In7GeIrO8 (space group F-43m), H_i defect by ML-r²SCAN with HSE06 band edges (remark: further charges may be stable) => donor ionization energy (+/0) 0.0 eV
KZnP (space group P4/nmm), P_i defect by ML-HSE06 (remark: further charges may be stable) => donor ionization energy (+/0) 1.1 eV
Sm2O2Se (space group I4/mmm), Se_O defect by ML-r²SCAN with HSE06 band edges (remark: further charges may be stable; 4f levels left out) => donor ionization energy (+/0) 2.8 eV
huntite (CaMg3(CO3)4), F_O defect by ML-r²SCAN with HSE06 band edges (remark: further charges may be stable) => donor ionization energy (+/0) 3.2 eV
Cs2Se (space group Fm-3m), Cs_i defect by ML-DD-RSH-CAM (remark: further charges may be stable) => donor ionization energy (+/0) 0.3 eV
MgGeN2 (space group Pna21), Al_Mg defect by ML-r²SCAN with HSE06 band edges (remark: further charges may be stable) => donor ionization energy (+/0) 0.0 eV
IrSb2 (space group P21/c), C on Sb's site by ML-HSE06 (remark: further charges may be stable) => donor ionization energy (+/0) 0.3 eV
ordered Ga0.875Al0.125As (space group F-43m), As_Al defect by ML-HSE06 (remark: further charges may be stable) => donor ionization energy (+/0) 0.6 eV
ordered InAs0.5P0.5 (space group P-4m2), S_P defect by ML-DD-RSH-CAM (remark: further charges may be stable) => donor ionization energy (+/0) 0.0 eV
EuZnIO6 (space group P312), V_I defect by ML-r²SCAN with HSE06 band edges (remark: further charges may be stable) => donor ionization energy (+/0) 1.4 eV
ordered Ga0.25Al0.75N (space group Pm), Pm_Ga defect by ML-r²SCAN with HSE06 band edges (remark: further charges may be stable; 4f levels left out) => donor ionization energy (+/0) 4.5 eV
Sr2Ca3Bi4 (space group P21/c), Bi on Ca's site by ML-HSE06 (remark: further charges may be stable) => donor ionization energy (+/0) 0.2 eV
Zn2Pt3O8 (space group R-3m), N_O defect by ML-DD-RSH-CAM (remark: further charges may be stable) => donor ionization energy (+/0) 3.3 eV
Li4GeO4 (space group P-1), N_O defect by ML-HSE06 (remark: further charges may be stable) => donor ionization energy (+/0) 4.7 eV
SiS2 (space group R-3m), Sb_Si defect by ML-r²SCAN+rVV10 with HSE06 band edges (remark: further charges may be stable) => donor ionization energy (+/0) 0.9 eV